Machine-learning estimates, not calculations

crystal & space group & case & method & result \\
\hline
LaAlO3 & R-3c & interstitial W atoms, q = +6, rhombohedral & surrogate HSE06 & migration barrier 3.72 eV \\
SiC & - & Cl substituting Si and migrating via a Si vacancy with charge +1, 4H & ML-estimated r2SCAN & migration enthalpy 5.47 eV \\
ZnO & P63mc & interstitial Ni diffusion, wurtzite, charge +1 & ML-r2SCAN & migration barrier 0.49 eV \\
ZnTe & F-43m & mobile interstitial Ga with charge +1, zinc-blende & estimated r2SCAN & migration energy 0.82 eV \\
GaN & P63mc & interstitial Lu, q = +1, wurtzite & ML-predicted r2SCAN & long-range migration barrier 1.77 eV \\
cubic BN & - & mobile interstitial Be in charge state +2 & surrogate r2SCAN & rate-limiting migration barrier 1.19 eV \\
Y3Al5O12 & - & diffusing Ca interstitials, q = +2, garnet & ML-r2SCAN & rate-limiting migration barrier 0.85 eV \\
Y2O3 & Ia-3 & interstitial B with charge -1, bixbyite & estimated HSE06 & migration barrier 1.65 eV \\